Neural-network predictions for materials that may not exist (not calculations)

We ran ML-r²SCAN on Ir₂AlPt₂ (P4/mbm) and found that its DOS(E_F) is 0.63 per eV per atom.
When LaVOS₂ (C2/m) is calculated with ML-r²SCAN, the DOS(E_F) is 0.083 per eV per atom.
When Cu₄Ag₂Ge₃As₃S₁₄ (I4̄2m) is calculated with ML-r²SCAN, the DOS(E_F) is 0.245 per eV per atom.
When MgGa2AlSi (P4/mmm) is calculated with ML-r²SCAN, the DOS(E_F) is 0.334 per eV per atom.